Estimated by a model fitted to DFT

{"formula": "tungstenite (WS2)", "sg": "P6_3/mmc", "case": "Be replacing W adjacent to Hf replacing W", "xc": "ML-predicted HSE06", "binding energy of the complex (Be_W^- + Hf_W^2- ⇌ (Be_W–Hf_W)^3-, positive if bound) [eV]": -0.22}
{"formula": "4H-SiC", "case": "Al replacing Si adjacent to interstitial N", "xc": "ML-estimated HSE06", "binding energy of the complex (Al_Si^- + N_i^0 ⇌ (Al_Si–N_i)^-, positive if bound) [eV]": 0.29}
{"formula": "α-Al2O3", "case": "Be replacing Al adjacent to La replacing Al", "xc": "ML-HSE06", "remark": "shallow levels aren't counted", "E_CBM - E(+/0) [eV]": 6.91}
{"formula": "ZnSe", "case": "P_i diffusion, charge state +1", "xc": "ML-HSE06", "migration barrier [eV]": 0.8}
{"formula": "2H-WSe2", "sg": "P6_3/mmc", "case": "Sn replacing W adjacent to a vacancy on the W sublattice", "xc": "ML-predicted HSE06", "binding energy of the complex (Sn_W^0 + V_W^0 ⇌ (Sn_W–V_W)^0, positive if bound) [eV]": 0.87}
{"formula": "monoclinic HfO2", "sg": "P21/c", "case": "B on Hf's site next to Zr on Hf's site", "xc": "ML-estimated HSE06", "binding energy of the complex (Fermi energy at the conduction band edge, positive if bound) [eV]": 0.02}
{"formula": "AlN", "case": "Ga replacing Al adjacent to Sn replacing Al", "xc": "ML-estimated HSE06", "binding energy of the complex (Ga_Al^0 + Sn_Al^+ ⇌ (Ga_Al–Sn_Al)^+, positive if bound) [eV]": 0}
{"formula": "HfZrO4", "sg": "Pc", "case": "Al on Zr's site next to W on Hf's site, an ordered alloy", "xc": "surrogate HSE06", "binding energy of the complex (Al_Zr^0 + W_Hf^2+ ⇌ (Al_Zr–W_Hf)^2+, positive if bound) [eV]": 0.35}